Surrogate-model predictions for materials that may not exist:

rhombohedral ZnMgSi2O6 (#146); ML-r²SCAN; vib. free energy (298 K) 73 meV per atom
CoSCl4 (Pnma); ML-r2SCAN+U; vib. free energy (298 K) -22 meV per atom
monoclinic NdPo4BBrClO8 (#7); ML-r²SCAN; vib. free energy (298 K) 13 meV per atom
FePdSb2O6 (Cmmm); ML-r2SCAN+U; vib. free energy (298 K) 31 meV per atom
Li2TiBr6 (P21/c); ML-r2SCAN+rVV10; vib. free energy (298 K) -42 meV per atom
tetragonal Ag7ThB7S16 (#122); ML-r²SCAN; vib. free energy (298 K) 12 meV per atom
orthorhombic La2Sn2Ge4O11 (#65); ML-r2SCAN+U; vib. free energy (298 K) 22 meV per atom
orthorhombic MoSeO4 (#63); ML-r2SCAN+U; vib. free energy (298 K) 43 meV per atom
trigonal Cu2Mg2Ca3P4 (#164); ML-r²SCAN; vib. free energy (298 K) -1 meV per atom
tetragonal HfGeO4 (#82); ML-r²SCAN; vib. free energy (298 K) 44 meV per atom
orthorhombic H8C9SN2 (#54); ML-r2SCAN+rVV10; vib. free energy (298 K) 188 meV per atom
La3V2Cu4Pt3Se16 (P4mm); ML-r²SCAN; vib. free energy (298 K) -37 meV per atom
BaClF (P4/nmm); ML-r2SCAN+rVV10; vib. free energy (298 K) -27 meV per atom
orthorhombic MgFr2F6 (#71); ML-r2SCAN+U; vib. free energy (298 K) -24 meV per atom
monoclinic Pr5CaLiC2Br10 (#8); ML-r²SCAN; vib. free energy (298 K) -38 meV per atom
monoclinic VCeSe4Br (#12); ML-r²SCAN; vib. free energy (298 K) -41 meV per atom
trigonal La3InN4 (#156); ML-r²SCAN; vib. free energy (298 K) 4 meV per atom
Mg3FeAlGeO8 (R3m); ML-r2SCAN+U; vib. free energy (298 K) 62 meV per atom
triclinic SrBSiN3 (#2); ML-r²SCAN; vib. free energy (298 K) 83 meV per atom
SrTbMgTi2NO10 (P1); ML-r²SCAN; vib. free energy (298 K) 51 meV per atom
orthorhombic MnBaH9 (#63); ML-r²SCAN; vib. free energy (298 K) 164 meV per atom
orthorhombic AuLaSe2 (#57); ML-r2SCAN+rVV10; vib. free energy (298 K) -57 meV per atom
orthorhombic C5H4INO (#33); ML-r2SCAN+rVV10; vib. free energy (298 K) 163 meV per atom
orthorhombic PdMgCa (#62); ML-r²SCAN; vib. free energy (298 K) -30 meV per atom